ML estimates for possibly hypothetical materials (not simulated directly)

When monoclinic TiAl$_2$BiBO$_8$ in C2/c, #15 is calculated with ML-HSE06, the static dielectric constant is 24.
When the junction between MgSe$_{0.0625}$S$_{0.9375}$ and GaP, pseudomorphic on Zn$_{0.625}$Cd$_{0.375}$Se(001) is calculated with ML-HSE06+SOC (remark: this method failed a lab check), the hole barrier from the first layer into the second is -2.0 eV.
When Ta on the Sc site in triclinic ScTaO$_4$ in P$\bar{1}$, #2 (at the defect's most favorable μ limit) is calculated with ML-r²SCAN with HSE06 band edges (remark: further charges may be stable), the formation energy with Fermi level in mid gap is -2.5 eV.
When trigonal SrGa$_2$I$_8$ in P$\bar{3}$m1, #164 is calculated with ML-r²SCAN+rVV10, the hole mass is 2.2 m_e.
We ran ML-r2SCAN on monoclinic KY(NH$_2$)$_4$ in C2/c, #15 and found that its electron effective mass is 0.5 m_e.
We ran an ML model of a learned potential on amorphous Ta$_2$O$_5$-doped SiO$_2$ (13.6 mol% Ta$_2$O$_5$) and found that its density is 3.4 g/cm³.
When amorphous HfO$_2$-Ta$_2$O$_5$-Al$_2$O$_3$ (molar ratio 83.7:10.5:5.8) is calculated with ML-r²SCAN+rVV10 (remark: a learned potential made the glass), the formation energy is -3.6 eV/atom.
When orthorhombic W$_5$ReSi$_{12}$ in Cmme, #67 is calculated with ML-r2SCAN, the plasma frequency is 2.4 eV.
When amorphous TiO$_2$-Nb$_2$O$_5$ (molar ratio 70.1:29.9) is calculated with ML-r²SCAN+rVV10 (remark: a learned potential made the glass), the Young's modulus is 94 GPa.
We ran ML-r2SCAN on Ge at infinite dilution in hexagonal Zr in P6$_3$/mmc, #194 and found that its heat of solution from its element is -1.1 eV.
We ran ML-r²SCAN+rVV10 on Ni(001) deposited on orthorhombic perovskite-structured LaScO$_3$(001) (remark: this method failed a lab check) and found that its work of separation is 1.9 J/m².
When Pd migration by the interstitial mechanism in Zr2Ta2Pd3 in C2/m (path: the easiest) is calculated with ML-r²SCAN on a learned potential's paths, the migration barrier is 0.5 eV.
When Pt at infinite dilution in face-centered tetragonal In is calculated with ML-r2SCAN, the heat of solution from its element is -0.4 eV.
We ran ML-r2SCAN on amorphous As46Ge22Se32 (remark: a learned potential made the glass) and found that its static dielectric constant is 13.
We ran ML-r²SCAN+rVV10 on amorphous Ta$_2$O$_5$-Nb$_2$O$_5$-Al$_2$O$_3$ (molar ratio 48:36:16) (remark: a learned potential made the glass) and found that its formation energy is -3.0 eV/atom.
We ran ML-HSE06 on Ba(HF2)2 in Fddd and found that its predicted band gap is 9.7 eV.
When amorphous Sc$_2$O$_3$-ZrO$_2$-La$_2$O$_3$ (molar ratio 63.5:26.1:10.4) is calculated with ML-r²SCAN+rVV10 (remark: a learned potential made the glass), the density is 4.6 g/cm³.
We ran ML-r²SCAN+rVV10 with HSE06 band edges on the BaI$_2$(001) [Pnma]/FeP$_2$(001) [Pnnm] heterointerface and found that its valence offset (film less substrate) is -1.3 eV.
When the Ba$_2$ZnN$_2$(110) [I4/mmm]/Bi$_{12}$GeO$_{20}$(110) [I23] heterointerface is calculated with ML-r²SCAN+rVV10 with HSE06 band edges, the valence offset (film less substrate) is 1.7 eV.
We ran ML-r²SCAN+rVV10 on the Ag$_2$SO$_4$(111) [Fddd]/BaS(100) [Fm$\bar{3}$m] interface (remark: this method failed a lab check) and found that its work of separation is 1.0 J/m².
When the (11-22) surface of HfMg2 in P6/mmm is calculated with ML-r2SCAN, the surface energy is 1.3 J/m2.
We ran ML-r2SCAN on amorphous ZrO$_2$ with a crystalline Nb$_3$Al overlayer (remark: a learned potential made the glass; this method failed a lab check) and found that its effective work function is 3.7 eV.
We ran ML-r²SCANh on orthorhombic IrGaSi in Aea2, #41 and found that its formation energy is -0.6 eV/atom.
We ran ML-r²SCAN+rVV10 on amorphous Al$_2$O$_3$-doped ZrO$_2$ (7 mol% Al$_2$O$_3$) (remark: a learned potential made the glass) and found that its density is 5.3 g/cm³.